Learned estimates of DFT results for possibly hypothetical materials (not simulated directly)

Formula  Symmetry  Theory  Result
Fr6Rb3Sr3In3AsCl21  P-1  ML-r2SCAN and r2SCAN+rVV10  electronic permittivity 2.87
SrCaZnS$_3$  Cmcm  ML-r2SCAN and r2SCAN+rVV10  electronic permittivity 4.75
C$_7$H$_7$N$_2$O$_8$Pr  P$\bar{1}$  ML-r2SCAN meta-GGA  electronic permittivity by r2SCAN 2.85
Li2PbSiO4  Pc  ML-HSE06, on the structure from r2SCAN  electronic permittivity 3.42
Ba$_3$SnP$_3$  P2$_1$/c  ML-r2SCAN and r2SCAN+rVV10  electronic permittivity 9.1
CsScO$_2$  P6$_3$/mmc  ML-r2SCANh  electronic permittivity 3.99
Ag3PdF7  C2/m  ML-HSE06 hybrid DFT  electronic permittivity 4.13
KSnBCl6  C2  ML-r2SCAN meta-GGA  electronic permittivity by r2SCAN 2.96
Sr$_4$Al$_2$CoO$_9$  P$\bar{1}$  ML-r2SCANh  electronic permittivity 3.74
NiMn$_2$F$_6$  R3  ML-r2SCAN+U and HSE06  electronic permittivity 2.29
Sr6RuN5  Cmcm  ML-r2SCAN and HSE06  electronic permittivity 5.84
Rb$_{10}$Co$_4$O$_9$  P1  ML-HSE06, on the structure from r2SCAN+U  electronic permittivity 3.00
K$_2$PaF$_7$ (potassium heptafluoroprotactinate(V))  C2/c  ML-HSE06 hybrid DFT  electronic permittivity 2.29
KGdMgSe$_3$  Cmcm  ML-r2SCAN+rVV10 and HSE06  electronic permittivity 4.63
AlNbMoO$_7$  P2$_1$/c  ML-r2SCAN+U and HSE06  electronic permittivity 4.01
K3Zn2MnF9  P4/mmm  ML-HSE06 hybrid DFT  electronic permittivity 2.17